Approximate values: calculated results with some random noise added.

Next is HfO2(100) [Pca2_1] on Sr4As2O(001) [I4/mmm], where approximate r2SCAN+rVV10 with HSE06 band edges puts the valence band offset of HfO2 with respect to Sr4As2O at -3.22 eV.
The short answer is that the approximate r2SCAN+rVV10 with HSE06 band edges valence band offset of NdBO3 with respect to ScAl3N4 for NdBO3(011) [Pnma] on ScAl3N4(010) [Cm] [wurtzite (11-20)] (remark: 4f levels left out) is -1.33 eV.
Going by approximate r2SCAN (VASP, on a learned potential's structure, cutoff ev: 450, mesh ang: 32, semicore: True), the average segregation energy per defect for the O-doped Mo Σ5(310) GB (interstitial site 1) should be -1.88 eV.
As for the Zr_Hf-Ta_Hf complex in monoclinic hafnium oxide, the E_bind (neutral defects, isolated defects minus complex) with approximate HSE06 comes out at about -0.1 eV.
For the upper-bound estimate of the three-dimensional migration energy barrier of W diffusing interstitially in zirconium silicate (I4_1/amd, No. 141, zircon-type, +2 charge state, unpaired electrons: 2) (remark: If the spin changes on the way, to 0 unpaired electrons, the barrier in r2SCAN could be as low as 0.99 eV; If the spin changes on the way, to 0 unpaired electrons, the barrier in HSE06 could be as low as 1.05 eV), approximate r²SCAN yields about 3.5 eV.
For Ti with Pt in solid solution (750 K), we find the approximate r²SCAN ΔG_seg at grain boundaries to be about -0.38 eV.
Entry for the H_i-Cl_Te complex in zinc-blende cadmium telluride (F-43m, No. 216): approximate HSE06 E_bind (neutral defects, isolated defects minus complex) = 1.27 eV.
The value we adopt for the approximate HSE06 + SOC valence band offset of Cd0.4375Mg0.5625S0.25Se0.75 with respect to In0.5625Al0.4375As of the junction between Cd0.4375Mg0.5625S0.25Se0.75 and Al0.4375In0.5625As on InP(110) is about -1.19 eV.
What does approximate r2SCAN+rVV10 give for the work of separation W_sep of Zn(0001)/GaN(10−10) (remark: this method failed its lab check)? about 1.28 J m⁻².
Going by approximate r²SCAN, the unrelaxed work of separation for a crystalline TiWC2 gate on a-HfO2 (remark: a learned potential made the glass) should be about 2.35 J m⁻².
